compound  space group  case  functional  remark  result
Ga4GeO8 (001) [C2/m]/LuNiSb (110) [F-43m]  -  -  ML-r2SCAN+rVV10 with HSE06 band edges  -  valence band offset E_v(Ga4GeO8) − E_v(LuNiSb) -3.7 eV
Co(NH3)2Br2  C2/m  -  ML-r2SCAN+U+rVV10  -  heat of formation -0.5 eV per atom
amorphous ZnSiGeGaOx (Zn:Si:Ge:Ga = 63:14:13:10)  -  -  ML-r2SCAN+rVV10  a learned potential made the glass  ρ 4.8 g/cc
Na2Li3Fe5O10  Pmmn  (100) surface  ML-r2SCAN+U+rVV10  -  IP 4.5 eV
ZnAl2Se2S2  Pm  neutral S vacancy, S-rich  ML-r²SCAN  -  E_f 3.3 eV
amorphous Si58Al42  -  -  ML-r²SCAN  a learned potential made the glass; the modulus is about 15% above a fully relaxed glass's  modulus of elasticity 95 GPa
LaPdCd2  Cmcm  La and Pd on each other's sites, charge: 0  ML-r²SCAN  -  antisite pair formation energy (nearby sites) 2.2 eV
Ge (110) covered by Ni2P  -  -  ML-r²SCAN  -  interface energy E_int 0.8 J/m2
Y12Lu3GaO24  Pnnm  (11-1) surface  ML-r²SCAN  -  IP 5.5 eV
amorphous Cu50Hf50 oxide  -  -  ML-r2SCAN+rVV10  a learned potential made the glass  energy of formation ΔE_f -2.8 eV per atom
Sc4MgAl2Ag  R-3m  -  ML-r²SCAN  -  estimated electronic band gap 0.0 eV
Ti(0001) on La2SiO5(100) (X1 oxyorthosilicate structure)  -  -  ML-r2SCAN+rVV10  this method failed a lab check  work of separation 1.8 J/m2